Formula & Symmetry & Case & Theory & E$_{vac}$ − E$_{VBM}$ [eV] \\
\hline
SbSiGe (010) surface & Pnna, #52 & - & ML-r²SCAN+rVV10 & 4.84 \\
CuCd$_4$O$_5$ (100) surface & C2/m, #12 & - & ML-r²SCAN+U & 4.96 \\
K$_3$AsSeO$_3$ (130) surface & Cmc2$_1$, #36 & - & ML-r2SCAN meta-GGA & 4.16 \\
Bi2SeS2 & P-1 & (01-1) surface & ML-r2SCAN meta-GGA & 5.65 \\